Machine-learning estimates, not calculations

When trigonal BaMg2As2(0001) covered by cubic Si(111) is calculated with ML-estimated r2SCAN+rVV10, the work of separation is 1.41 J/m². We ran ML-estimated r2SCAN+rVV10 on tetragonal AgLaOS(001) covered by orthorhombic Cs2S3(110) and found that its work of separation is 0.55 J/m². We ran ML-estimated r2SCAN+rVV10 on orthorhombic Cs2S3(110) covered by orthorhombic Pd3Te2(110) (remark: this method failed a lab check: work of separation) and found that its work of separation is 0.59 J/m². When tetragonal In(001) covered by orthorhombic Ir2Si(001) is calculated with ML-estimated r2SCAN+rVV10, the work of separation is 2.58 J/m². We ran ML-estimated r2SCAN+rVV10 on Pm-3m FeNi3(111) on R-3m Ti8C5(01-12) and found that its work of separation is 3.88 J/m². When cubic ScPt3(100) covered by tetragonal IrO2(110) is calculated with ML-estimated r2SCAN+rVV10, the work of separation is 3.55 J/m². When rhombohedral SrSn2As2(0001) covered by monoclinic TaSe3(10-1) is calculated with ML-estimated r2SCAN+rVV10, the work of separation is 0.28 J/m². We ran ML-estimated r2SCAN+rVV10 on I4122 CdAs2(100) on P-3m1 AgScSe2(10-12) and found that its work of separation is 0.77 J/m². When cubic Rh2P(111) covered by hexagonal HfB2(0001) is calculated with ML-estimated r2SCAN+rVV10, the work of separation is 4.24 J/m². When P213 RhSi(100) on P63/mmc Re(0001) is calculated with ML-estimated r2SCAN+rVV10, the work of separation is 4.24 J/m². When Pm-3m LaZn(110) on Pm-3m Po(100) is calculated with ML-estimated r2SCAN+rVV10, the work of separation is 1.6 J/m². We ran ML-estimated r2SCAN+rVV10 on cubic ZnGa2O4(100) covered by hexagonal Os(10-10) (remark: this method failed a lab check: work of separation) and found that its work of separation is 2.14 J/m². When tetragonal MgGeP2(110) covered by tetragonal TiSb2(101) is calculated with ML-estimated r2SCAN+rVV10 (remark: this method failed a lab check: work of separation), the work of separation is 1.19 J/m². When cubic Cu3Au(110) covered by tetragonal MnPt(110) is calculated with ML-estimated r2SCAN+rVV10, the work of separation is 3.09 J/m². We ran ML-estimated r2SCAN+rVV10 on hexagonal TaB2(0001) covered by cubic Na(110) and found that its work of separation is 1.79 J/m². We ran ML-estimated r2SCAN+rVV10 on cubic ZrIr3(100) covered by hexagonal Hf(10-10) and found that its work of separation is 6.01 J/m². We ran ML-estimated r2SCAN+rVV10 on Fm-3m TiC(100) on I4/mmm Pa(110) and found that its work of separation is 3.35 J/m². When P-3m1 HfS2(0001) on Pnnm InS(101) is calculated with ML-estimated r2SCAN+rVV10, the work of separation is 0.44 J/m². When cubic TmIn3(100) covered by tetragonal Zr2Si(001) is calculated with ML-estimated r2SCAN+rVV10, the work of separation is 3.1 J/m². We ran ML-estimated r2SCAN+rVV10 on orthorhombic Ga(111) covered by cubic BaMoO3(100) and found that its work of separation is 1.45 J/m². When cubic CaF2(110) covered by trigonal SiTe2(01-11) is calculated with ML-estimated r2SCAN+rVV10 (remark: this method failed a lab check: work of separation), the work of separation is 0.22 J/m². We ran ML-estimated r2SCAN+rVV10 on orthorhombic CaSO4(100) covered by hexagonal Ti2AlC(0001) (remark: this method failed a lab check: work of separation) and found that its work of separation is 1.08 J/m². We ran ML-estimated r2SCAN+rVV10 on orthorhombic Ba3GeO(010) covered by tetragonal BaMoO4(112) and found that its work of separation is 0.93 J/m². When P6/mmm YCo5(10-10) on P-3m1 SnSe2(0001) is calculated with ML-estimated r2SCAN+rVV10 (remark: this method failed a lab check: work of separation), the work of separation is 2.79 J/m².